Crystal & Symmetry & Case & Functional & Result \\
\hline
Li2SrV4O12 & P4/nbm & - & ML-DFT (r2SCAN) & low-frequency dielectric constant 7.9 \\
tellurium in nickel at 450 K & - & - & ML-DFT (r2SCAN) & intergranular segregation free energy -0.94 eV \\
Pd2Ga on c-BN(001) & - & - & ML-DFT (r2SCAN) & interfacial energy 4.94 J/m² \\
tetragonal InAl$_4$Sb$_5$ & I$\bar{4}$ & - & ML-DFT (r2SCAN) & modulus of rigidity (G) 30.4 GPa \\
interface between cadmium(0001) and barium tungstate (101) (scheelite structure) & - & - & ML-r2SCAN+rVV10 with HSE06 band edges & electron barrier height 2.48 eV \\
a-Ge$_{22}$As$_8$Te$_{51}$S$_{19}$ & - & - & an ML model of a learned potential & specific mass 4.70 g/cc \\
monoclinic Y$_6$Rh$_2$C & P2$_1$/c & neutral missing C atom, C-rich conditions & ML-DFT (r2SCAN) & defect formation energy 0.96 eV \\
tetragonal Cs$_4$IrSbCl$_{12}$ & P4/mmm & - & ML-r2SCAN+rVV10 & formation energy from the elements -1.63 eV atom⁻¹ \\